Predictions of a model fitted to DFT for known or invented materials (not calculations).

compound  symmetry  method  static relative permittivity
SrVTeO6  P-31c  ML-r2SCAN and HSE06  12
Hf2Ti5Mo3Pt2O24  Cm  ML-r2SCAN+U and PBEsol+U  33
CsCuW2O8  Pmn21  ML-HSE06  19
Ge3Bi2Te6  C2/m  ML-r2SCAN+rVV10  204